Estimates, from a fitted model

# ML-estimated elastic constant c13 [GPa]; ML-estimated thermal conductivity [W m⁻¹ K⁻¹]; ML-estimated volume per atom [Å³]; ML-estimated highest optical phonon frequency [cm⁻¹]
NaGaS₂ 29.5, 3.50, 22, 386
RuCO₃ 113, 11.3, 9.8, 1431
Y₀.₉Ga₀.₁PO₄ 87, 6.0, 12.1, 1088
MgAu₂ 98, 129, 17.2, 212
Mn₃MoO₆ 93, 2.29, 11.9, 754
InAgMo2Se2S4 25.6, 2.34, 21, 429
K0.15Li0.85YF4 51, 4.41, 12.3, 471
Ho₄Ni₃H₆Se₂O₁₀ 57, 2.35, 11.2, 2142